Surrogate-model predictions

1. P21/c ZrO2(11-1) on Aea2 Si2CN4(100): surrogate r²SCAN+rVV10 work of separation 1.41 J/m²
2. ScS(100) (Fm-3m)/SrZrO$_{3}$(010) (Pnma): surrogate r²SCAN+rVV10 (remark: this method failed a lab check: work of separation) work of separation 0.91 J/m²
3. Pm-3m Ni3Si(110) on Fm-3m Au(100): surrogate r²SCAN+rVV10 work of separation 3.24 J/m²
4. Ti(0001) (P6$_{3}$/mmc)/PtGe(101) (Pnma): surrogate r²SCAN+rVV10 work of separation 4.22 J/m²
5. MoN(10-10) (P6$_{3}$mc)/LiCl(100) (Fm-3m): surrogate r²SCAN+rVV10 (remark: this method failed a lab check: work of separation) work of separation 0.71 J/m²
6. Ti$_{2}$AlC(0001) (P6$_{3}$/mmc)/SrH$_{2}$(011) (Pnma): surrogate r²SCAN+rVV10 (remark: this method failed a lab check: work of separation) work of separation 1.97 J/m²
7. P63/mmc TaS2(0001) on F-43m GaSb(111)A: surrogate r²SCAN+rVV10 (remark: this method failed a lab check: work of separation) work of separation 0.61 J/m²
8. I4/mcm W2B(101) on Im-3m Mo(111): surrogate r²SCAN+rVV10 work of separation 5.38 J/m²